Y(0001)/Ga-terminated 211 MAX-structured Ti₂GaC(0001) by ML-r2SCAN+rVV10 (remark: this method failed a lab check) → work of adhesion (at most twice the metal's surface energy) 2.46 J/m²
In(101)/Ca-terminated orthorhombic perovskite-structured CaTiO₃(010) by ML-r2SCAN+rVV10 (remark: this method failed a lab check) → work of adhesion (at most twice the metal's surface energy) 0.69 J/m²
Mo(110)/scheelite-structured HfGeO₄(112) by ML-r2SCAN+rVV10 (remark: this method failed a lab check) → work of adhesion (at most twice the metal's surface energy) 2.58 J/m²
Cd(0001)/zircon-structured ScPO₄(100) by ML-r2SCAN+rVV10 (remark: this method failed a lab check) → work of adhesion (at most twice the metal's surface energy) 0.404 J/m²
Al₃Sc(111)/TiAl-terminated antiperovskite-structured Ti₃AlC(001) by ML-r2SCAN+rVV10 (remark: this method failed a lab check) → work of adhesion (at most twice the metal's surface energy) 2.40 J/m²
CuPd(110)/N-terminated ε-Fe2N-structured Ta₂N(112̄1) by ML-r2SCAN+rVV10 (remark: this method failed a lab check) → work of adhesion (at most twice the metal's surface energy) 2.73 J/m²
Rh(001)/WC-terminated ζ-Fe2N-structured W₂C(110) by ML-r2SCAN+rVV10 (remark: this method failed a lab check) → work of adhesion (at most twice the metal's surface energy) 5.0 J/m²
Ir(111)/N-terminated ε-Fe2N-structured Ta₂N(1̄21̄1) by ML-r2SCAN+rVV10 (remark: this method failed a lab check) → work of adhesion (at most twice the metal's surface energy) 4.18 J/m²
Ru(0001)/N-terminated ε-Fe2N-structured Ta₂N(0001) by ML-r2SCAN+rVV10 (remark: this method failed a lab check) → work of adhesion (at most twice the metal's surface energy) 3.04 J/m²
Rh(111)/WC-terminated ζ-Fe2N-structured W₂C(110) by ML-r2SCAN+rVV10 (remark: this method failed a lab check) → work of adhesion (at most twice the metal's surface energy) 4.79 J/m²
Os(0001)/Hf-terminated orthorhombic perovskite-structured SrHfO₃(010) by ML-r2SCAN+rVV10 (remark: this method failed a lab check) → work of adhesion (at most twice the metal's surface energy) 1.56 J/m²
Sb(0001) on C-ended Ti3AlC(001) (antiperovskite structure) by ML-r2SCAN+rVV10 (remark: this method failed a lab check) → work of adhesion (at most twice the metal's surface energy) 0.58 J/m²
Ni(001) on LaInO3(001) (orthorhombic perovskite structure) by ML-r2SCAN+rVV10 (remark: this method failed a lab check) → work of adhesion (at most twice the metal's surface energy) 2.13 J/m²
Ir(111) on VB(101) (CrB structure) by ML-r2SCAN+rVV10 (remark: this method failed a lab check) → work of adhesion (at most twice the metal's surface energy) 5.0 J/m²
Au(001) on Ti-ended Ti2AlC(0001) (211 MAX structure) by ML-r2SCAN+rVV10 (remark: this method failed a lab check) → work of adhesion (at most twice the metal's surface energy) 2.77 J/m²
Pt(111) on Ta2C(01−11) (anti-CdI2 structure) by ML-r2SCAN+rVV10 (remark: this method failed a lab check) → work of adhesion (at most twice the metal's surface energy) 4.36 J/m²